# Approximate values from a learned model for real and hypothetical materials (not simulated directly)

[ML-r²SCAN] Co2 Pt5 Sb5 Sn2 Ta4 Y1 in No. 1: electron effective mass m* = 1.1 m_e
[ML-r²SCAN] Ca1 K2 O8 S2 in No. 166: electron effective mass m* = 0.6 m_e
[ML-HSE06 with spin-orbit coupling where it matters] Ga1 Ge1 K1 O4 in No. 62, carriers: electrons: electron effective mass m* = 0.4 m_e
[ML-r²SCAN] AgS2F11 in Ima2: electron effective mass m* = 2.1 m_e